According to ML-r2SCAN+rVV10, Sn0.59In0.25Hf0.11Al0.05O1.85 glass (remark: a learned potential made the glass) has an energy of formation ΔEf of -2.05 eV/atom.
At the ML-r2SCAN+rVV10 level, amorphous Hf47Si32Mg21 oxide (remark: a learned potential made the glass) shows an energy of formation ΔEf of -3.34 eV/atom.
According to ML-r²SCAN, glassy Co0.72P0.18La0.1 (remark: a learned potential made the glass) has an energy of formation ΔEf of -0.21 eV/atom.
According to ML-r²SCAN, glassy Ca0.46Mg0.33Ni0.12Hf0.09 (remark: a learned potential made the glass) has an energy of formation ΔEf of 0.05 eV/atom.
At the ML-r²SCAN level, glassy Ni0.51Fe0.33Ge0.16 (remark: a learned potential made the glass) shows an energy of formation ΔEf of -0.04 eV/atom.
At the ML-r²SCAN level, glassy Co0.66Mo0.18B0.16 (remark: a learned potential made the glass) shows an energy of formation ΔEf of 0.10 eV/atom.
At the ML-r2SCAN+rVV10 level, Fe-H-N glass (20 at.% H and 10 at.% N, balance Fe, 2.310 g/cc) (remark: a learned potential made the glass) shows an energy of formation ΔEf of 0.20 eV/atom.
According to ML-r²SCAN, glassy Mo0.61Si0.25B0.14 (remark: a learned potential made the glass) has an energy of formation ΔEf of -0.08 eV/atom.
According to ML-r2SCAN+rVV10, Si0.89O0.11 glass (2.261 g/cc) (remark: a learned potential made the glass) has an energy of formation ΔEf of -0.19 eV/atom.
At the ML-r2SCAN+rVV10 level, amorphous Zr53Hf21La18Nb8 oxide (remark: a learned potential made the glass) shows an energy of formation ΔEf of -3.65 eV/atom.
According to ML-r2SCAN+rVV10, titanium silicon hafnium oxynitride glass (Si/(Ti+Si+Hf) = 0.14, Hf/(Ti+Si+Hf) = 0.05, N/(N+O) = 0.69) (remark: a learned potential made the glass) has an energy of formation ΔEf of -2.03 eV/atom.
According to ML-r2SCAN+rVV10, Se0.47Ge0.37S0.16 glass (remark: a learned potential made the glass) has an energy of formation ΔEf of -0.20 eV/atom.
At the ML-r2SCAN+rVV10 level, Zr0.7Ta0.3O2.15 glass (remark: a learned potential made the glass) shows an energy of formation ΔEf of -3.47 eV/atom.
According to ML-r²SCAN, glassy Zr0.7B0.21Fe0.09 (remark: a learned potential made the glass) has an energy of formation ΔEf of -0.10 eV/atom.
At the ML-r2SCAN+rVV10 level, amorphous Zr83Ge17 oxide (remark: a learned potential made the glass) shows an energy of formation ΔEf of -3.34 eV/atom.
According to ML-r2SCAN+rVV10, Nb0.52La0.48O2.02 glass (remark: a learned potential made the glass) has an energy of formation ΔEf of -3.34 eV/atom.